# Output of a DFT surrogate for real and hypothetical materials (not first-principles results)

With ML-HSE06 with spin–orbit coupling, we obtain for the interface of AlGaSb (Al fraction 0.1875) with ZnMgSe (Zn fraction 0.1875), strained to Zn0.125Cd0.875Se (001) (remark: this method failed a lab check) a hole barrier from the first layer into the second of 2.17 eV.

Calculations on the interface of GaSb with In0.5Al0.4375Ga0.0625As, strained to GaP (001) with ML-HSE06 with spin–orbit coupling (remark: this method failed a lab check) yield a hole barrier from the first layer into the second of 1.27 eV.

Calculations on the interface of Al0.1875Ga0.8125As0.3125Sb0.6875 with AlGaSb (Al fraction 0.5), strained to GaP (110) with ML-HSE06 with spin–orbit coupling (remark: this method failed a lab check) yield a hole barrier from the first layer into the second of -0.10 eV.

Calculations on Si0.6875Ge0.3125/Si0.625Ge0.375 on Si0.75Ge0.25(001) with ML-HSE06 with spin–orbit coupling (remark: this method failed a lab check) yield a hole barrier from the first layer into the second of -0.06 eV.

Calculations on the interface of In0.3125Ga0.6875As0.3125Sb0.6875 with GaSb, strained to In0.6875Al0.3125Sb (001) with ML-HSE06 with spin–orbit coupling (remark: this method failed a lab check) yield a hole barrier from the first layer into the second of -0.06 eV.

With ML-HSE06 with spin–orbit coupling, we obtain for the interface of InGaAs (In fraction 0.4375) with CdSSe (Se fraction 0.5), strained to Zn0.625Cd0.375Se (001) (remark: this method failed a lab check) a hole barrier from the first layer into the second of 0.99 eV.

Calculations on GaSb/In0.4375Al0.5625As0.875Sb0.125 on In0.5Ga0.5As(110) with ML-HSE06 with spin–orbit coupling (remark: this method failed a lab check) yield a hole barrier from the first layer into the second of 1.02 eV.

With ML-HSE06 with spin–orbit coupling, we obtain for In0.25Al0.75As0.125P0.875/AlAs0.6875P0.3125 on GaAs(001) (remark: this method failed a lab check) a hole barrier from the first layer into the second of -0.12 eV.

With ML-HSE06 with spin–orbit coupling, we obtain for the interface of InGaAs (In fraction 0.625) with InGaP (In fraction 0.625), strained to Zn0.4375Cd0.5625Se (001) (remark: this method failed a lab check) a hole barrier from the first layer into the second of 0.33 eV.

With ML-HSE06 with spin–orbit coupling, we obtain for the interface of AlGaP (Al fraction 0.125) with InGaP (In fraction 0.625), strained to InP (001) (remark: this method failed a lab check) a hole barrier from the first layer into the second of 0.20 eV.

With ML-HSE06 with spin–orbit coupling, we obtain for the interface of CdSSe (Se fraction 0.8125) with CdSeTe (Te fraction 0.1875), strained to GaSb (110) (remark: this method failed a lab check) a hole barrier from the first layer into the second of -0.36 eV.

Calculations on In0.25Ga0.75As/ZnS on GaAs(001) with ML-HSE06 with spin–orbit coupling (remark: this method failed a lab check) yield a hole barrier from the first layer into the second of 1.43 eV.

Calculations on Zn0.5Cd0.5Se/CdS on InP(110) with ML-HSE06 with spin–orbit coupling (remark: this method failed a lab check) yield a hole barrier from the first layer into the second of 0.54 eV.

Calculations on the interface of InPSb (Sb fraction 0.1875) with AlAsSb (Sb fraction 0.4375), strained to InP (001) with ML-HSE06 with spin–orbit coupling (remark: this method failed a lab check) yield a hole barrier from the first layer into the second of 0.11 eV.

Calculations on In0.6875Ga0.3125As0.125P0.875/Si0.28125Ge0.71875 on Ge(001) with ML-HSE06 with spin–orbit coupling (remark: this method failed a lab check) yield a hole barrier from the first layer into the second of -0.61 eV.

Calculations on the interface of AlGaAs (Al fraction 0.75) with Zn0.75Cd0.25S0.4375Se0.5625, strained to GaAs (001) with ML-HSE06 with spin–orbit coupling (remark: this method failed a lab check) yield a hole barrier from the first layer into the second of 0.78 eV.

Calculations on the interface of InGaAs (In fraction 0.9375) with In0.6875Al0.3125As0.875Sb0.125, strained to GaAs (001) with ML-HSE06 with spin–orbit coupling (remark: this method failed a lab check) yield a hole barrier from the first layer into the second of 0.01 eV.

Calculations on the interface of In0.5625Ga0.4375As0.875P0.125 with ZnSSe (Se fraction 0.5), strained to GaAs (001) with ML-HSE06 with spin–orbit coupling (remark: this method failed a lab check) yield a hole barrier from the first layer into the second of 1.20 eV.

With ML-HSE06 with spin–orbit coupling, we obtain for Ge/Al0.125Ga0.875As0.625P0.375 on GaAs(001) (remark: this method failed a lab check) a hole barrier from the first layer into the second of 0.76 eV.

With ML-HSE06 with spin–orbit coupling, we obtain for the interface of AlGaN (Al fraction 0.375) with In0.125Al0.375Ga0.5N, strained to GaN (10−10) (remark: this method failed a lab check) a hole barrier from the first layer into the second of -0.11 eV.

With ML-HSE06 with spin–orbit coupling, we obtain for AlAs/Si0.5625Ge0.4375 on GaSb(110) (remark: this method failed a lab check) a hole barrier from the first layer into the second of -0.71 eV.

Calculations on GaSb/In0.5625Al0.4375As0.25P0.75 on InAs(110) with ML-HSE06 with spin–orbit coupling (remark: this method failed a lab check) yield a hole barrier from the first layer into the second of 0.91 eV.

Calculations on the interface of Si0.59375Ge0.375Sn0.03125 with SiGe (Ge fraction 0.03125), strained to Si (001) with ML-HSE06 with spin–orbit coupling (remark: this method failed a lab check) yield a hole barrier from the first layer into the second of 0.48 eV.

Calculations on the interface of CdTe with Hg0.375Cd0.625S0.3125Te0.6875, strained to CdTe (001) with ML-HSE06 with spin–orbit coupling (remark: this method failed a lab check) yield a hole barrier from the first layer into the second of -0.10 eV.

With ML-HSE06 with spin–orbit coupling, we obtain for the interface of ZnSe with GaSb, strained to GaAs (001) (remark: this method failed a lab check) a hole barrier from the first layer into the second of -2.00 eV.

With ML-HSE06 with spin–orbit coupling, we obtain for Zn0.125Cd0.875S0.1875Se0.5Te0.3125/Cd0.875Mg0.125Se on InP(001) (remark: this method failed a lab check) a hole barrier from the first layer into the second of 0.50 eV.

Calculations on GaAs/Al0.25Ga0.75As0.25Sb0.75 on Zn0.125Cd0.875Se(001) with ML-HSE06 with spin–orbit coupling (remark: this method failed a lab check) yield a hole barrier from the first layer into the second of -0.16 eV.

With ML-HSE06 with spin–orbit coupling, we obtain for the interface of InAlP (In fraction 0.5625) with In0.0625Al0.625Ga0.3125As, strained to In0.5625Al0.4375P (110) (remark: this method failed a lab check) a hole barrier from the first layer into the second of -0.39 eV.

Calculations on the interface of In0.1875Al0.3125Ga0.5As with Al0.375Ga0.625As0.6875Sb0.3125, strained to Hg0.1875Cd0.8125S (110) with ML-HSE06 with spin–orbit coupling (remark: this method failed a lab check) yield a hole barrier from the first layer into the second of -0.26 eV.

Calculations on the interface of GaAsP (P fraction 0.6875) with AlAs, strained to In0.3125Ga0.6875As (001) with ML-HSE06 with spin–orbit coupling (remark: this method failed a lab check) yield a hole barrier from the first layer into the second of 0.45 eV.

With ML-HSE06 with spin–orbit coupling, we obtain for the interface of In0.5625Al0.0625Ga0.375P with In0.4375Al0.125Ga0.4375P, strained to GaAs (001) (remark: this method failed a lab check) a hole barrier from the first layer into the second of 0.06 eV.

Calculations on the interface of ZnSeTe (Te fraction 0.125) with Al0.5625Ga0.4375As0.75P0.25, strained to GaAs (001) with ML-HSE06 with spin–orbit coupling (remark: this method failed a lab check) yield a hole barrier from the first layer into the second of -0.31 eV.